Estimates, from a fitted model

# ML-estimated energy gap [electron-volts]; ML-estimated highest phonon frequency [cm-1]; ML-estimated optical dielectric constant; ML-estimated thermal conductivity [W/(m K)]
Ga8Sb7P, 0.76 330 13.9 8.3
CaZrO0.21S2.79, 2.2 450 7.2 1.51
AgHSe, 1.9 1500 6.3 0.75
KSi2Sb3 (C2/c, #15), 0.9 400 10.8 3.74
CdIn2GeS6, 2.7 400 5.6 1.36
Bi1.12Sb0.88Te2.8Se0.2, 0.19 150 38.5 0.92
KTmCdTe3, 1.8 170 6.6 0.83
Fe2BAs3O12, 3.1 1100 3.51 4.63
IPO, 2.9 920 4.58 3.01
Fe2(SO3)3, 3.5 1200 2.89 2.79
Nd6Be2Se11, 1.8 390 7.7 1.03
Mn3Ho2(PS4)4, 2.4 580 5.8 1.59
Zn0.06Hg0.94Cr2Se4, 0.73 290 10.0 1.70
N0.92In0.08H3, 5.1 3500 2.38 2.68
AgAsSe1.4S0.6, 1.5 310 15.2 0.362
Ca3Al2.91Ga0.09N5, 3.8 820 4.63 4.67
Sb0.99Ga0.98Hg0.02Te0.01, 0.65 230 14.8 12.6
AgI0.51Br0.49, 2.5 130 4.23 0.218
Li2EuSnS4, 2.2 390 4.89 1.90
Sr4Sb3S8Cl, 2.0 340 6.3 0.77
NiY0.2B1.8O4 (C2/c), 4.2 1300 3.31 6.9
LiSb3Pb0.8Fe0.2S6, 1.1 380 9.9 0.69
ScFe(BO3)2, 2.9 1300 3.96 13.8
Cu2InPrS4, 1.8 340 7.6 1.12